Predictions of a model fitted to DFT for known or invented materials (not first-principles results):

| Crystal | Method | Remark | ΔEf [eV atom⁻¹] |
|---|---|---|---|
| amorphous Sn36Zn27Zr21Al16 oxide | ML-r2SCAN+rVV10 | a learned potential made the glass | -2.37 |
| melt-quenched amorphous (HfO2)0.587(La2O3)0.198(CaO)0.216 | ML-r2SCAN+rVV10 | a learned potential made the glass | -3.69 |